Estimated by a model fitted to DFT

ML-estimated r²SCAN+rVV10 predicts that the ScRh<sub>3</sub>(110)/AlGaAs<sub>2</sub>(100) [zincblende (110)] interface (remark: this method failed a lab check: work of separation) has a work of separation of 3.42 J/m^2.
ML-estimated r²SCAN+rVV10 predicts that the TlInS<sub>2</sub>(0001)/Y<sub>2</sub>Si<sub>2</sub>O<sub>7</sub>(110) interface has a work of separation of 0.28 J/m^2.